Estimated by a model fitted to DFT

compound	space group	system	theory	result
theta-Al2O3	-	complex formed by a Na-for-Al substitution and a missing Al atom	ML-hybrid DFT (HSE06)	pair binding energy (positive if bound) for neutral defects 1.78 eV
2H-WS2	P6_3/mmc	complex formed by a Ga-for-W substitution and an O interstitial defect	ML-predicted hybrid DFT (HSE06)	pair binding energy (positive if bound) for neutral defects 0.49 eV
wurtzite GaN	P6_3mc	complex formed by a native Ga interstitial and a K interstitial defect	surrogate hybrid DFT (HSE06)	pair binding energy (positive if bound) for Ga_i^+ + K_i^+ + 2 e⁻ ⇌ (Ga_i-K_i)^0 0.28 eV
monoclinic ZrO2	-	complex formed by a Mn-for-Zr substitution and a Sc-for-Zr substitution	ML-hybrid DFT (HSE06)	pair binding energy (positive if bound) for Mn_Zr^0 + Sc_Zr^- ⇌ (Mn_Zr-Sc_Zr)^- 0.08 eV